Approximate values from a learned model for known or invented materials (not simulated directly).

Al$_{8}$Ga$_{2}$Ni$_{2}$RuW (Cm) by ML-r2SCAN => volume per atom 15 Å³ per atom
BaPd6Sn4 (Pmma) by ML-r2SCAN => volume per atom 20 Å³ per atom
Sc$_{6}$TeP$_{3}$Se$_{2}$ (P4/mmm) by ML-r²SCAN+rVV10 => volume per atom 20 Å³ per atom
NaGaSiO$_{4}$ (Pna2$_{1}$) by ML-r2SCAN => volume per atom 13 Å³ per atom
Fr4CrCO6 (I4) by ML-r²SCAN+rVV10 => volume per atom 22 Å³ per atom
Cs5Co2SnSbO8 (C2/c) by ML-r2SCAN => volume per atom 22 Å³ per atom
ZrPdCu$_{2}$ (Pmmn) by ML-r2SCAN => volume per atom 15 Å³ per atom
HfTiAuN (Cmcm) by ML-r2SCAN => volume per atom 14 Å³ per atom